crystal, space group, functional, estimated band gap [eV]
Zn9Cu2Ca, I41/amd, ML-DFT (r2SCAN), 0.00